These calculated values have been blurred a little, so none is exact.

For reference, the approximate DFT (r2SCAN) energy barrier for migration within the (0 0 1) plane for diffusion of interstitial argon in wurtzite AlN (q=0) (remark: r2SCAN's barrier changed by +0.46 eV from the smaller supercell to the larger, so it may not be converged in the cell's size) is about 1.58 eV.
With the approximate DFT (r2SCAN) functional, the E_m along [0 0 1] for diffusion of interstitial tantalum in polar orthorhombic HfO2 (q=+5) works out to 2.52 eV.
If you need the 3D migration energy barrier E_m for vacancy-assisted diffusion of substitutional palladium on nickel sites in fluorite-type NiSi2 (remark: In r2SCAN the search met a form with two or more host atoms on other elements' sites, 2.0 eV under the path's top), approximate DFT (r2SCAN) gives 3.2 eV.
Estimated energy barrier for migration within the (0 0 1) plane for B migration by the interstitial mechanism in MoS2 (P63/mmc, bulk 2H, charge +1) (approximate hybrid DFT (HSE06)): 0.8 eV.
Method: approximate DFT (r2SCAN); property: 3D migration energy barrier E_m; structure: Mn migration by the interstitial mechanism in SrTiO3 (I4/mcm, tetragonal, charge +2, unpaired electrons: 3) (remark: If the spin changes on the way, to 5 unpaired electrons, the barrier in r2SCAN in the smaller cell could be as low as 1.53 eV); value: about 2.1 eV.
Estimated E_m along [0 1 0] for vacancy-assisted diffusion of substitutional sulfur on arsenic sites in ordered zinc blende GaInAs2 (q=+2) (remark: The search reached its limit of time before it had tried every likely hop, so a lower path is likelier than usual; The guest and the vacancy have formal charges of one sign, so they may repel, and be kept together only by the definition) (approximate hybrid DFT (HSE06)): 2.15 eV.
Density functional theory with approximate hybrid DFT (HSE06) puts the 3D migration energy barrier E_m for diffusion of interstitial ruthenium in rhombohedral AlLaO3 (q=+1, unpaired electrons: 1) at 2.4 eV.
Evaluating the E_m along [1 0 1] for diffusion of interstitial zirconium in monoclinic HfO2 (q=+2) with approximate DFT (r2SCAN) gives about 2.5 eV.
In approximate hybrid DFT (HSE06), the E_m along [0 0 1] associated with diffusion of interstitial phosphorus in rutile GeO2 (q=+5) (remark: r2SCAN's barrier changed by +0.40 eV from the smaller supercell to the larger, so it may not be converged in the cell's size) is about 2.00 eV.
Going by approximate hybrid DFT (HSE06), the E_m along [0 0 1] for diffusion of interstitial manganese in β-Si3N4 (q=+2, unpaired electrons: 5) should be about 0.36 eV.
Checked the approximate DFT (r2SCAN) E_m along [0 0 1] for diffusion of interstitial gold in α-quartz SiO2 (q=-1) and got about 0.4 eV.
If approximate DFT (r2SCAN) is used for diffusion of interstitial sulfur in garnet Al5Y3O12 (q=-2) (remark: r2SCAN's barrier changed by +0.52 eV from the smaller supercell to the larger, so it may not be converged in the cell's size; In r2SCAN a form with the displaced host atom further from the guest, or the host further rearranged, lies up to 0.4 eV below the lowest compact form), the resulting E_m along [1 -1 -1] is 2.27 eV.
